Approximate values from a learned model for known or invented materials (not first-principles results):

Task: estimate the ML-r2SCAN meta-GGA result for Ru3FeV2 in Cmmm.
Answer: plasma frequency 3.84 eV

Task: estimate the ML-r2SCAN meta-GGA result for Pt4Ag3In2 in C2/m.
Answer: plasma frequency 6.13 eV

Q: What does ML-r2SCAN meta-GGA give for scandium disilicide (ScSi2) in Fm-3m?
A: The plasma energy ħω_p (r2SCAN) is 6.69 eV.

Q: What does ML-r2SCAN meta-GGA give for NiSc2Ge2 in C2/m?
A: The plasma frequency is 2.65 eV.